Properties predicted by machine learning for real and hypothetical materials (not calculations).

compound & space group & theory & remark & result \\
\hline
amorphous Al74Nb10Ge8La8 oxynitride with 7% N & - & ML-r²SCAN & a learned potential made the glass & static dielectric constant 11.6 \\
Al2TeO6 & P321 & ML-r2SCANh & - & static dielectric constant 9.6 \\
CaTiO3 & P4mm, tetragonal & ML-r²SCAN & - & bulk modulus 168 GPa \\
LiAlSi4O10(10-1) surface & P2/c, monoclinic & ML-RPBE & - & adsorption energy of Cl by RPBE 0.37 eV \\